Machine-learning estimates, not calculations

Sc2O3, Fe_i with charge +2, bixbyite
functional: ML-HSE06
migration barrier: 1.34 eV

SiC, 0 state of Ta_C bound to a nearest-neighbour C vacancy, 4H
functional: ML-predicted HSE06
kinetic barrier to long-range diffusion: 4.45 eV

zinc-blende CdTe, vacancy-mediated Ca_Cd (V_Cd partner), q = -2
functional: ML-r2SCAN
migration enthalpy: 1.25 eV

ZnS, interstitial F atoms [+1], zinc-blende
functional: ML-HSE06
long-range migration barrier: 1.69 eV

wurtzite ZnO, N in interstitial configuration in the +3 charge state
functional: ML-predicted r2SCAN
migration enthalpy: 1.23 eV

GaP (space group F-43m), Br migration by the interstitial mechanism, zinc-blende, charge +1
functional: estimated HSE06
kinetic barrier to long-range diffusion: 1.33 eV

Cu2O (space group Pn-3m), interstitially diffusing Al [+3], cuprite
functional: estimated r2SCAN
energy barrier for diffusion (excluding formation): 0.71 eV

ZnSe (space group F-43m), As interstitial, q = 0, zinc-blende
functional: ML-estimated r2SCAN
migration barrier: 0.5 eV

Al2O3, interstitially diffusing As with charge +3, corundum
functional: ML-r2SCAN
migration barrier: 2.91 eV

diamond, Lu_C + V_C complex, q = +1
functional: ML-HSE06
migration barrier: 10.16 eV

WSe2, interstitial Cr atom in charge state 0, bulk 2H
functional: estimated HSE06
migration barrier: 1.18 eV

ZrSiO4, As_i [0], zircon-type
functional: ML-estimated HSE06
diffusion barrier: 0.62 eV

BN, interstitial Cr [+1], zinc-blende
functional: ML-r2SCAN
hopping barrier for long-range diffusion: 1.99 eV

Ge (space group Fd-3m), F(i) [+1], diamond-cubic
functional: ML-predicted r2SCAN
migration enthalpy: 1.22 eV

Si, Fe_Si bound to a nearest-neighbour Si vacancy, q = 0, diamond-cubic
functional: ML-HSE06
migration enthalpy: 1.32 eV

ZrO2, interstitial Mn atom [+3], tetragonal
functional: ML-r2SCAN
energy barrier for diffusion (excluding formation): 2.03 eV